# Predictions of a model fitted to DFT for possibly hypothetical materials (not calculations)

Sc(OH)2I (P21/m) / ML-r2SCAN+rVV10 / predicted energy gap 2.20 eV
Ba2BeNb4O13 (Cmcm) / ML-r²SCAN / predicted energy gap 2.63 eV